Properties predicted by machine learning (not calculations).

* YSbSe₃ (#11), (101̄) face: ML-r²SCAN+D4 surface energy σ 0.27 J/m^2